Properties predicted by machine learning for possibly hypothetical materials (not simulated directly):

Within ML-DD-RSH-CAM, O vacancy in Li6Ho(AlO3)3 (space group P21/c) (remark: further charges may be stable; 4f levels left out) is found to have a transition level ε(0/+) measured from the VBM of 5.15 eV.
Within ML-r²SCAN+D3, amorphous Ge47S22Ga31 (remark: a learned potential made the glass) is found to have an energy of formation per atom of -0.29 eV per atom.
Within ML-DFT-HSE06, BaLaGe3 (space group Fddd) is found to have a formation energy from the elements of -0.73 eV per atom.
Within ML-r²SCAN+rVV10, the Ru(112̄0)/single-layer HfS₂ contact is found to have an unrelaxed work of separation W_sep of 2.78 J m-2.
An interstitial H atom in Cu₂HfTe₃ (space group C2/m, no. 12) (at the chemical potential limit most favorable to the defect) was studied in ML-r²SCAN with HSE06 band edges (remark: further charges may be stable), where its defect formation energy E^f for a mid-gap Fermi level equals 1.52 eV.
Within ML-DFT-r2SCAN, YFe₆As₄ (space group P6̄m2, no. 187) is found to have a formation energy from the elements of -0.26 eV per atom.
Within ML-r²SCAN+rVV10, two-layer Sb₂Se₃ (remark: this method failed a lab check) is found to have a work of separation W_sep of 0.302 J m-2.
Within ML-r²SCAN with HSE06 band edges, the TiNi/AlGaAs₂(110) interface (remark: this method failed a lab check) is found to have a Schottky barrier height for electrons of 0.69 eV.
Na₄La₂RuN₅ (space group P2₁/m, no. 11) was studied in ML-DFT-r2SCAN, where its bulk modulus K equals 62 GPa.
La₃Al₁₂ZnGa₆Pd₄ (space group C2/m, no. 12) was studied in ML-DFT-r2SCAN, where its bulk modulus K equals 95 GPa.
Gd₃YO₄Cl₄ (space group Amm2, no. 38) was studied in ML-DFT-r2SCAN, where its hole mass equals 2.34 m0.
the Fe₃H₂(101̄1) surface (space group P3̄1c, no. 163) was studied in ML-DFT-r2SCAN, where its electron work function equals 4.37 eV.
Within ML-DFT-r2SCAN, PuZn₂Co₃Pt₇ (space group P2, no. 3) is found to have an α_V/3 at 300 K of 11.4 10⁻⁶/K.
Within ML-DFT-r2SCAN, La₁₄YCo (space group Amm2, no. 38) is found to have an unscreened plasma frequency of 1.83 eV.
Within ML-r²SCAN+rVV10, AgMg(110) deposited on rock salt-structured NaF(110) (remark: this method failed a lab check) is found to have a W_sep of 0.74 J m-2.
A Mo-on-As substitution in MgCdGe₂As₄ (space group I4̄, no. 82) was studied in ML-DFT-HSE06 (remark: further charges may be stable), where its transition level ε(0/+) measured from the VBM equals 0.27 eV.
Within ML-DFT-HSE06, Na3Cu3Hg2O13 (space group C2/m) is found to have an electronic dielectric constant of 4.03.
Within ML-r²SCAN+rVV10, RbTb₂Tl₃Te₈As₄ (space group Pc, no. 7) is found to have a bulk modulus K of 25.1 GPa.
Within ML-DFT-HSE06, V vacancy in ScVO4 (space group P-1) (remark: further charges may be stable) is found to have a transition level ε(-/0) measured from the VBM of 2.51 eV.
Within ML-r²SCAN+rVV10 with HSE06 band edges, Ni(001) deposited on paratellurite-structured TeO₂(101) is found to have a Schottky barrier height for electrons of 1.82 eV.
Within ML-DFT-r2SCAN, amorphous AlSiLaON (18.4 at.% Al, 15.4 at.% Si, 4.6 at.% La, 54.2 at.% O and 7.4 at.% N) (remark: a learned potential made the glass) is found to have an energy of formation per atom of -2.87 eV per atom.
Within ML-DFT-r2SCAN, the TiPt₃/Si(100) interface, with interfacial Y is found to have an areal energy density of the interface of -0.34 J m-2.
A Nb-on-Mo substitution in calcium molybdate (space group I4₁/a, no. 88) was studied in ML-r²SCAN with HSE06 band edges (remark: further charges may be stable), where its transition level ε(-/0) measured from the VBM equals 1.41 eV.
Within ML-DFT-r2SCAN, La₃HgO₂ (space group Immm, no. 71) is found to have a formation energy from the elements of -2.22 eV per atom.
RuAl(110) on PbWO4(101) (scheelite structure) was studied in ML-r²SCAN+rVV10 with HSE06 band edges, where its Schottky barrier height for electrons equals 1.83 eV.
Within ML-r²SCAN+U, the ZrAlV₂Cl₄O₄(2 1 0) surface (space group Pna2₁, no. 33) is found to have an E_surf of 0.62 J m-2.
Within ML-DFT-r2SCAN, SrCl₃ (space group R3̄c, no. 167) is found to have a formation energy from the elements of -2.10 eV per atom.
amorphous Se-Ge-Sb-Te (29 at.% Ge, 20 at.% Sb and 14 at.% Te, balance Se) was studied in ML-r²SCAN with HSE06's shift (remark: a learned potential made the glass; this method failed a lab check), where its estimated E_g (Tauc) equals 0.74 eV.
Within ML-DFT-r2SCAN, ScPd3 on O-terminated diamond(110) is found to have an areal energy density of the interface of -0.70 J m-2.
Within ML-r²SCAN with HSE06 band edges, AuPb3 on GaAs(001) (remark: this method failed a lab check) is found to have a Schottky barrier height for electrons of 0.85 eV.
The (101) surface of NdIr3Si2 (space group Imma) was studied in ML-DFT-r2SCAN, where its r²SCAN adsorption energy of S equals -2.18 eV.
A Li-on-Zn substitution in zinc antimonite (space group P4₂/mbc, no. 135) was studied in ML-r²SCAN with HSE06 band edges (remark: further charges may be stable), where its transition level ε(-/0) measured from the VBM equals 0.71 eV.